These notes report only estimates from a machine-learned model of what the named methods would give, not calculations or measurements. Some random noise has been added.

We report the ML-estimated r2SCAN bulk-to-interface transfer energy (dopant energy at the best interface site minus that in the semiconductor) for interstitial Au at the junction of amorphous Y0.8Al0.2O1.5 and Si(001) (remark: an idealized interface; a learned potential made the glass) as about -2.1 eV.
Note that the ML-estimated HSE06 binding energy (energy released when two neutral defects form a neutral pair) for the nearest-neighbour configuration of Co at an interstitial site and the N-on-Ge substitution in SiGe, ordered as zinc blende (the real alloy is random) is about 1.82 eV.
For the relaxed work of adhesion for TiN(001) on Ti-ended Ti3SiC2(0001) (312 MAX structure) with an amount of P equivalent to 0.41 ML where the two meet (remark: not checked against measurements), the ML-estimated r2SCAN value is 0.8 J/m².
The ML-estimated HSE06 functional places the pairing energy (isolated neutral defects minus neutral pair, positive if bound) for an extra Ni atom between lattice sites and Co on a host lattice site on neighbouring sites in Ge at about 1.37 eV.
The ML-estimated HSE06 number for the neutral complex binding energy of the product of interstitial Pt falling into the V_F defect in fluorite CaF2 is 2.7 eV.
